Estimates from a network trained on simulations for real and hypothetical materials (not calculations)

formula	space group	system	method	remark	result
MgNi₂O₃	R3m	-	ML-r2SCAN+U	-	shear modulus 108 GPa
Na₂AgNbS₄	Fddd	S self-interstitial	ML-r2SCAN+rVV10 with HSE06 band edges	further charges may be stable	(+1/0) CTL above the VBM 0.25 eV
body-centered cubic Al	-	single palladium impurity atom	ML-r2SCAN meta-GGA	-	solution energy relative to the elemental solute -1.62 eV
amorphous hafnium titanium oxynitride (Ti/(Hf+Ti) = 0.21, N/(N+O) = 0.5)	-	-	ML-r2SCAN with HSE06's shift	a learned potential made the glass; this method failed a lab check	estimated Tauc optical gap 3.04 eV